Provenance: each value below was estimated by a machine-learned model emulating the named method, and none was calculated or measured. Some random noise has been added.

The entry for Bi on Si's site next to interstitial Ni in zinc-blende SiGe (F-43m, an ordered alloy) records the ML-HSE06 binding energy (positive if they attract) (between neutral defects) as about 0.60 eV.
Applied to Re incorporated on the Ge sublattice complexed with S at an interstitial site in zincblende SiGe (an ordered alloy), ML-HSE06 gives the binding energy (positive if they attract) (between neutral defects) as 1.40 eV.
Q: What is the ML-HSE06 E_b (> 0 is attractive) for neutral pair from neutral constituents for substitutional copper on the silicon site next to substitutional tin on the germanium site (Cu_Si–Sn_Ge) in zinc-blende SiGe (ordered alloy structure)? A: about 0.6 eV.
Entry for the Cr_Ge–O_Ge complex in α-Ge: ML-HSE06 binding energy (positive if they attract) (between neutral defects) = about 2.2 eV.
At the ML-HSE06 level, the E_b for neutral defects (energy released on pairing) for a defect pair of a Cl substitutional and a Ta substitutional in Ge is 2.0 eV.
ML-HSE06 binding energy Eb for neutral defects (energy cost of separating the pair) for an Au(i)-Mn(i) pair in zinc-blende Si0.5Ge0.5 (ordered alloy): 1.0 eV.
For the total binding energy (fully separated minus clustered, neutral charge states throughout) for a cluster of one S and two Ga substituted next to a vacancy in α-germanium, the ML-HSE06 value is 4.4 eV.
Our ML-HSE06 estimate of the binding energy of the complex for neutral pair from neutral constituents (isolated defects minus complex) for Na at the Si position adjacent to Ag at the Ge position in zinc-blende SiGe (F-43m, cubic, ordered arrangement of the alloy atoms) is 1.7 eV.
Modelling Ni on Ge's site next to interstitial O in zinc-blende SiGe (F-43m, an ordered alloy) with ML-HSE06, one finds that the binding energy (positive if they attract) (between neutral defects) is 0.37 eV.
Here the binding energy of the added interstitial for one Al atom in an interstitial position added to the Sb3V cluster in diamond cubic Si (remark: all defects neutral) is given by ML-HSE06 as 4.0 eV.
ML-HSE06 predicts the binding energy (positive if they attract) (between neutral defects) for a defect pair of La incorporated on the Ge sublattice and a Cr interstitial in zinc-blende Si₀.₅Ge₀.₅ (#216, ordered mixed crystal) to be about 2.0 eV.
The ML-HSE06 binding energy (positive if they attract) (between neutral defects) for a Nb–Ni defect pair (Nb_{Ge}–Ni_{Si}) in zincblende Si0.5Ge0.5 (compositionally ordered alloy) is 2.0 eV.
If you need the binding energy (positive if they attract) (between neutral defects) for the Cr_Ge–W_i center in diamond-cubic Ge (No. 227), ML-HSE06 gives 2.7 eV.
If you need the interstitial trapping energy (energy before capture minus energy after, neutral charge states throughout) for diamond-cubic Ge (Fd-3m, cubic) containing the Cu interstitial attached to a vacancy decorated with two Al on adjacent substitutional sites, ML-HSE06 gives about 2.7 eV.
The predicted total binding energy (energy released on assembling the neutral cluster from isolated neutral defects) for a vacancy decorated with one S and one Zn on adjacent substitutional sites in Si, using ML-HSE06, is about 4.5 eV.
For a Zn–Te defect pair (Zn_{i}–Te_{Si}) in Si, the binding energy (positive if they attract) (between neutral defects) at the ML-HSE06 level of theory is 0.4 eV.
The ML-HSE06 functional places the association energy (energy released on pairing) for neutral pair from neutral constituents for Se on Ge's site next to interstitial W in diamond-cubic Ge (Fd-3m) at about 0.89 eV.
